Learned estimates of DFT results (not simulated directly)

Task: estimate the ML-r2SCAN+rVV10 result for a-GeAsS (atomic ratio Ge:As:S = 31:19:50) (remark: a learned potential made the glass).
Answer: ρ 3.42 g/cm3

Task: estimate the ML-HSE06 hybrid DFT result for Mg$_2$V$_5$N$_9$Cl·H$_2$N (space group P1, #1).
Answer: clamped-ion dielectric permittivity ε(∞) 6.99